Learned estimates of DFT results for materials that may not exist (not simulated directly):

compound	symmetry	system	method	remark	result
CuPd(110) on YF3(111) (β-YF3 structure)	-	-	ML-r²SCAN+rVV10	this method failed a lab check	interfacial work of separation 0.64 J m-2
Pca21 HfO2(100) on I-4 Cu2ZnSnS4(100)	-	-	ML-r²SCAN+rVV10 with HSE06 band edges	-	valence band offset Ev(HfO2) − Ev(Cu2ZnSnS4) -3.04 eV
Bi3PrSe6	#11	(100) surface, from the bulk band edges	ML-r²SCAN+rVV10	4f levels left out	valence band maximum below the vacuum level 5.03 eV
NiAg4Zn2Ga2	C2/m	-	ML-r2SCAN	-	G 28.1 GPa
Hf2VGeB12	Fm-3m	-	ML-r2SCAN	-	plasma energy ħω_p 3.93 eV
amorphous SiO2/HfO2 with a mixed-oxide dipole layer (75% Ca, 25% Tl)	-	-	ML-r2SCAN	a learned potential made the glass; this method failed a lab check; the HfO2 is largely crystalline	threshold voltage shift -0.967 V
Mg5Ga2 on AlN(10-10)	-	-	ML-r²SCAN with HSE06 band edges	this method failed a lab check	Schottky barrier Φn 2.57 eV
a-Al0.6Ta0.23W0.17O1.98	-	-	ML-r²SCAN+rVV10	a learned potential made the glass	volumetric mass density 5.25 g/cc
AuV2O6	Ibam	-	ML-r²SCAN+U	-	K0 36.0 GPa
amorphous In60Ge23Cu10Pb7 oxide	-	-	ML-r²SCAN+rVV10	a learned potential made the glass	Young's modulus E 89 GPa
amorphous scandium magnesium titanium oxynitride (Sc0.65Mg0.27Ti0.08O0.92N0.323)	-	-	ML-r2SCAN	a learned potential made the glass	form. energy -2.71 eV per atom
SrB3Au4	#123	-	ML-r2SCAN	-	estimated VBM–CBM gap 0.00 eV
InScO3	#148	substitutional palladium on the indium site (Pd_In), under the most favorable growth conditions for the defect	ML-r²SCAN with HSE06 band edges	further charges may be stable	defect formation energy at mid-gap 0.69 eV
amorphous Hf0.6La0.4O1.8 on monolayer MoSe2	-	-	ML-r²SCAN with hybrid band edges	a learned potential made the glass; this method failed a lab check	conduction-edge offset (barrier for electrons) 2.81 eV
Co	Pm-3n	dilute Nb solute	ML-r2SCAN	-	ΔH_sol (elemental solute reference) 0.09 eV
IrRh/a-ZrO2	-	-	ML-r2SCAN	a learned potential made the glass	W_sep (unrelaxed) 1.81 J m-2
HfCuMo5	P4/mmm	-	ML-r2SCAN	-	room-temperature resistivity 18.7 uOhm cm
LiZnN(110)/Nb2O5(100) interface	-	-	ML-r²SCAN+rVV10 with HSE06 band edges	-	valence band offset Ev(LiZnN) − Ev(Nb2O5) 2.53 eV
CoIrP4	P21	Si on P's site, in the growth that favours it most	ML-r²SCAN with HSE06 band edges	further charges may be stable	defect formation energy at mid-gap 0.37 eV
LaAl0.25Y0.75O3/SrSn0.25Ti0.75O3 heterojunction on a (001) BiLuO3 substrate	-	-	an ML model of a dielectric-dependent hybrid + SOC	this method failed a lab check	conduction band offset Ec(SrSn0.25Ti0.75O3) − Ec(LaAl0.25Y0.75O3) -3.06 eV
CuTlI	#187	-	ML-r²SCAN+rVV10	-	G 9.9 GPa
Al(111)/WSi-terminated W5Si3(110)	-	-	ML-r²SCAN+rVV10	this method failed a lab check	interfacial work of separation 3.49 J m-2
Ga2Mg4Ca	#136	-	ML-r2SCAN	-	K0 44.5 GPa
AlTiRu2	#51	-	ML-r2SCAN	-	plasma energy ħω_p 4.60 eV
TiZr5N3	Cmmm	(391) surface	ML-r2SCAN	-	surface energy per unit area 2.12 J m-2
amorphous silicon calcium oxynitride (Si0.88Ca0.12O1.716N0.11)	-	-	ML-r²SCAN+rVV10	a learned potential made the glass	energy of formation from the elements -2.87 eV per atom
RuMnInO5	Pbam	(130) surface	ML-r²SCAN+U	-	valence band maximum below the vacuum level 5.49 eV
Sr9Sb2Se7O35	#76	-	ML-r2SCAN	-	estimated VBM–CBM gap 3.10 eV
Li4H3KN2O4	#15	(010) surface, from the bulk band edges	ML-HSE06	-	valence band maximum below the vacuum level 5.48 eV
V2TiO7	#15	for T = 300 K	ML-r²SCAN+U	-	isotopically pure lattice thermal conductivity 4.1 W m⁻¹ K⁻¹
ordered Zn0.8Hg0.2S	#119	substitutional lithium on the zinc site (Li_Zn)	ML-HSE06	further charges may be stable	(0/-) acceptor level above the valence band 0.09 eV
Sr8As2P3	#65	-	ML-HSE06	-	estimated VBM–CBM gap 0.00 eV